SmIr3B (space group Pm-3m) / ML-DFT-r2SCAN / tensile modulus: 289 GPa